Estimates from a network trained on simulations for possibly hypothetical materials.

* rhombohedral PtSe3Zn [R-3, #148]: ML-DFT-r2SCAN hole eff. mass 0.88 m_0
* trigonal C2CaMnO6 [P321, #150]: ML-DFT-r2SCAN hole eff. mass 9.2 m_0
* trigonal BiCl6FrGe [P312, #149]: ML-r2SCAN+rVV10 hole eff. mass 15.5 m_0
* orthorhombic HgS5Sr2Zr [Cmc21, #36]: ML-r2SCAN+rVV10 hole eff. mass 1.14 m_0
* cubic BaLaS6SnTa [F-43m, #216]: an ML model of a calculation of effective masses (r2SCAN on HSE06's structure, without spin-orbit coupling) avg. mh* 0.42 m_0
* monoclinic B18H14Sb [P21, #4]: ML-r2SCAN+rVV10 hole eff. mass 7.7 m_0
* monoclinic F4NaO3SV [P21/m, #11]: ML-r2SCAN+U+rVV10 hole eff. mass 15.9 m_0
* tetragonal Bi2BrO4Tm [P4/mmm, #123]: ML-DFT-r2SCAN hole eff. mass 0.96 m_0